Estimates for ideal, clean interfaces

Cu (100) (Fm-3m)/Lu (0001) (P63/mmc)
functional: ML-estimated r²SCAN+rVV10
work of separation (WoS): 3.37 J/m^2

CuInS2 (101) (I-42d)/CrN (100) (Fm-3m)
functional: ML-estimated r²SCAN+rVV10
work of separation (WoS): 1.11 J/m^2

NbSe2 (0001) (P63/mmc)/YCu5 (0001) (P6/mmm)
functional: ML-estimated r²SCAN+rVV10
work of separation (WoS): 2.04 J/m^2

WSi2 (001) (I4/mmm)/Sr4As2O (001) (I4/mmm)
functional: ML-estimated r²SCAN+rVV10
remark: this method failed a lab check: work of separation
work of separation (WoS): 1.19 J/m^2